Approximate values from a learned model (not first-principles results)

| Compound | Space group | Method | Result |
|---|---|---|---|
| hexagonal HfFe<sub>2</sub>Y<sub>3</sub> | P6/mmm, hexagonal | ML-r2SCAN | K<sub>0</sub> 63 GPa |
| Pt(111)/PbO(001) stack | - | ML-r2SCAN+rVV10 with HSE06 band edges | Schottky barrier Φ<sub>n</sub> 0.94 eV |